# ML estimates for known or invented materials

an ML model of an optimally tuned hybrid with spin-orbit coupling gives Mg4TeMo3O16 [P4mm, No. 99] an estimated band gap of 4.93 eV.
ML-HSE06 hybrid DFT predicts that CsCuS4 [P2_12_12_1, No. 19] has an estimated band gap of 2.77 eV.
ML-HSE06 with spin-orbit coupling predicts that CuCdSnSe3 [C222_1, No. 20] has an estimated band gap of 0.00 eV.
ML-HSE06 hybrid DFT predicts that Ca3SnI2 [Immm, No. 71] has an estimated band gap of 0.35 eV.
ML-G0W0 with spin-orbit coupling predicts that TiTl4SO5 [I-4m2] has an estimated band gap of 2.51 eV.
ML-HSE06 hybrid DFT predicts that Ta4FeNi2Sb4Os [R3m, No. 160] has an estimated band gap of 1.06 eV.
ML-HSE06 hybrid DFT gives Ru4Zn2AuGa [P4/mmm, No. 123] an estimated band gap of 0.00 eV.
ML-HSE06 hybrid DFT gives Cu5Ag15Te8Se8 [R-3m, No. 166] an estimated band gap of 0.00 eV.
ML-HSE06 hybrid DFT gives CaMn2Bi2 [P1] an estimated band gap of 0.50 eV.
ML-HSE06 hybrid DFT gives La2Rh3CuP4 [P-4m2] an estimated band gap of 0.00 eV.
ML-HSE06 hybrid DFT predicts that AgCoP4S12 [P2_1, No. 4] has an estimated band gap of 1.06 eV.
ML-HSE06 hybrid DFT predicts that Y3InN4 [R-3m, No. 166] has an estimated band gap of 2.27 eV.